Surrogate-model predictions

According to ML-estimated r2SCAN+rVV10, a R3̄m KLaS₂(0001)/C2/c LuNbO₄(221̄) junction has a W_sep of 0.37 J m⁻².
According to ML-estimated r2SCAN+rVV10, an I4̄ BAsO₄(100)/I4₁/amd ScVO₄(101) junction has a W_sep of 0.63 J m⁻².
According to ML-estimated r2SCAN+rVV10, a R32 Ni₃Se₂(011̄2)/R3̄m B₆As(011̄2) junction (remark: this method failed a lab check: work of separation) has a W_sep of 1.69 J m⁻².
According to ML-estimated r2SCAN+rVV10, Cmcm YSi(111) on P-3m1 CaMg2Bi2(10-11) (remark: this method failed a lab check: work of separation) has a W_sep of 0.97 J m⁻².
According to ML-estimated r2SCAN+rVV10, an I4/mmm Gd₂BiO₂(001)/Fd3̄m Fe₃O₄(110) junction has a W_sep of 2.95 J m⁻².
According to ML-estimated r2SCAN+rVV10, a P3̄m1 Ag₂F(011̄1)/P6₃/mmc Re(0001) junction has a W_sep of 2.35 J m⁻².
According to ML-estimated r2SCAN+rVV10, Fm-3m HfC(100) on Pm-3m TmIn3(111) has a W_sep of 1.68 J m⁻².
At the ML-estimated r2SCAN+rVV10 level, a Pnma Fe₃C(110)/I4₁md TaAs(001) junction shows a W_sep of 4.34 J m⁻².
At the ML-estimated r2SCAN+rVV10 level, a P2₁2₁2₁ BeO₂H₂(001)/P3₁21 Te(101̄0) junction shows a W_sep of 0.27 J m⁻².
According to ML-estimated r2SCAN+rVV10, I4/mcm KN3(001) on P-43m Cu3TaTe4(100) has a W_sep of 0.41 J m⁻².
According to ML-estimated r2SCAN+rVV10, an I4/mcm Hf₂Si(001)/R3̄m KErTe₂(101̄4) junction (remark: this method failed a lab check: work of separation) has a W_sep of 1.64 J m⁻².
According to ML-estimated r2SCAN+rVV10, the La(001)/Nb₂O₅(100) interface (remark: this method failed a lab check: a work of adhesion's change between two substrates) has a W_sep of 2.56 J m⁻².